Formula  Symmetry  Functional  Resistivity–mean free path product (ρλ) [×10⁻¹⁶ Ω m²]
LaMg₃Pt intermetallic  C2  ML-r²SCAN  22.5